Machine-learning estimates, not calculations

{"formula": "monoclinic HfO2", "case": "P on Hf's site next to interstitial Cu", "xc": "surrogate HSE06", "binding energy, neutral complex from neutral partners [eV]": 2.78}